Machine-learning estimates for real and hypothetical materials:

Calculations on RbGa3P6O20 (C2221) with ML-r²SCAN+U and HSE06 yield an electronic permittivity of 2.48.